Machine-learning estimates, not calculations

wurtzite AlN, one Ta atom in place of a host Al atom paired with a single Sc atom replacing Al at nearest-neighbour distance by surrogate HSE06 (remark: shallow levels aren't counted) → ε(+1/0) referenced to the valence band edge 4.23 eV
β-Si3N4, single Ti atom replacing Si next to Y substituting for Si by ML-predicted HSE06 (remark: shallow levels aren't counted) → thermodynamic charge transition level (+1/0) from the valence band 0.33 eV
4H-SiC, first-neighbour pair formed by a single Sc atom replacing Si and Cl substituting for C by ML-estimated HSE06 (remark: shallow levels aren't counted) → transition level above valence band (+2/+1) 2.3 eV
Si-I, extra, interstitial Si atom beside W replacing a Si atom by surrogate HSE06 (remark: shallow levels aren't counted) → (+2/+1) level measured from the valence band maximum 0.06 eV
bulk 2H-WS2, complex of molybdenum at a tungsten site and a strontium atom occupying a tungsten site by ML-predicted HSE06 (remark: shallow levels aren't counted) → position of the 0/-1 level above the VBM 0.43 eV
zinc-blende InP, V_In-Co_i pair by ML-predicted HSE06 (remark: shallow levels aren't counted) → +2/0 level relative to the VBM 0.02 eV
wurtzite GaN, Mo on Ga's site next to interstitial H by ML-estimated HSE06 (remark: shallow levels aren't counted) → transition level above valence band (+2/+1) 1.71 eV
monoclinic HfO2, Mn on the Hf sublattice next to one Y atom in place of a host Hf atom by ML-predicted HSE06 (remark: shallow levels aren't counted) → transition level for -1/-2 relative to the VBM 2.08 eV
α-quartz SiO2, Y_Si-O_i complex by estimated HSE06 (remark: shallow levels aren't counted) → E(+1/0) − E_VBM 1.38 eV
monoclinic ZrO2, N interstitial beside Ba on the Zr site by surrogate HSE06 (remark: shallow levels aren't counted) → ε(0/-1) referenced to the valence band edge 2.36 eV
Hf0.5Zr0.5O2 in hafnia's polar orthorhombic form, with Hf and Zr in alternate (001) planes, nearest-neighbour configuration of a vacancy on the O sublattice and a single Al atom replacing Hf by ML-HSE06 (remark: shallow levels aren't counted) → +2/+1 ionization level above the VBM 0.68 eV
cubic diamond (C), Mg occupying one C site and one Bi atom in place of a host C atom on neighbouring sites by ML-estimated HSE06 (remark: shallow levels aren't counted) → +1/0 level, VBM-referenced 2.99 eV